Estimates, from a fitted model

For each compound: ML-estimated enthalpy of formation [eV/atom]; ML-estimated mean atomic volume [Å³]
K₃Ho₂Br₉ (potassium holmium bromide): -2.1 34
Mg3ZrBr10: -1.7 29
Ba₃N₂ (barium nitride): -0.67 28
Ag₆ClPSe₅: -0.24 23
Ba₀.₃Sr₀.₇Cl₂O₆: -0.9 15.5
EuGaF5: -3.5 14.2
Eu₃Al₃FeSn₁₅ intermetallic: -0.35 25
V₂CsRbH₂O₇: -2.1 15.9
SnMoO₄ (tin molybdenum oxide): -1.9 11.6
ZnH₂Cl₂O: -1.3 16.3
Br2O5: 0.03 15.9
GdIO: -3.0 25
LiBrO₃: -0.74 13.3
Bi₄S₂Te₆Zr: -0.41 31
Sr(AlH4)2: -0.24 11.6
Tl(AgTe)2: -0.16 27